Estimates from a network trained on simulations for real and hypothetical materials:

We ran ML-r²SCAN on a learned potential's paths on V migration by the interstitial mechanism in V2W2O11 (Cmm2) (charge: 2, path: the easiest) and found that its migration barrier E_m is 1.49 eV.
When Hg vacancy migration in Hg2SnSe4 (P212121) (ion charge: 1, path: the easiest) is calculated with ML-r²SCAN on a learned potential's paths, the migration barrier E_m is 0.82 eV.
We ran ML-r²SCAN on a learned potential's paths on Ni vacancy migration in NiCr2S4 (Fd-3m) (path: the easiest) and found that its migration barrier E_m is 0.96 eV.
We ran ML-r²SCAN on a learned potential's paths on Cu_{i} diffusion in CuTe2 (Pa-3) (path: the easiest) and found that its migration barrier E_m is 0.21 eV.
We ran ML-r²SCAN+rVV10 on a learned potential's paths on Cd migration by the vacancy mechanism in CdSe (P63mc) (charge: 2, path: the easiest) and found that its migration barrier E_m is 0.79 eV.
We ran ML-HSE06 on a learned potential's paths on S migration by the interstitial mechanism in RbAgS3 (C2/c) (path: the easiest) and found that its migration barrier E_m is 0.58 eV.
We ran ML-r²SCAN on a learned potential's paths on Sr_{i} diffusion in SrSnO3 (Pm-3m) (ion charge: 2, path: the easiest) and found that its migration barrier E_m is 1.05 eV.
We ran ML-r²SCAN+rVV10 on a learned potential's paths on Ba migration by the vacancy mechanism in Ba3SiS5 (Pnma) (charge: 2, path: the easiest) and found that its migration barrier E_m is 1.15 eV.
When Mn vacancy migration in Mn3MgSb (Cmcm) (path: the easiest) is calculated with ML-r²SCAN on a learned potential's paths, the migration barrier E_m is 0.71 eV.
When Ru vacancy migration in Au2RuO5 (C2/m) (ion charge: 3, path: the easiest) is calculated with ML-HSE06 on a learned potential's paths, the migration barrier E_m is 2.12 eV.
We ran ML-r²SCAN on a learned potential's paths on B vacancy migration in Sc5B6 (Cmmm) (path: the easiest) and found that its migration barrier E_m is 1.82 eV.
We ran ML-HSE06 on a learned potential's paths on Cs vacancy migration in CsSb(SO4)2 (P212121) (ion charge: 2, path: the easiest) and found that its migration barrier E_m is 0.70 eV.
When Lu vacancy migration in Lu2Zr11V3AuC14 (P-1) (path: the easiest) is calculated with ML-r²SCAN on a learned potential's paths, the migration barrier E_m is 3.55 eV.
We ran ML-HSE06 on a learned potential's paths on B vacancy migration in K3BP2 (C2/m) (ion charge: 3, path: the easiest) and found that its migration barrier E_m is 1.14 eV.
When Ge vacancy migration in C49 TiGe2 (path: the easiest) is calculated with ML-r²SCAN on a learned potential's paths, the migration barrier E_m is 0.28 eV.
We ran ML-r²SCAN on a learned potential's paths on Mg vacancy migration in Mg5Si2 (Ibam) (path: the easiest) and found that its migration barrier E_m is 0.37 eV.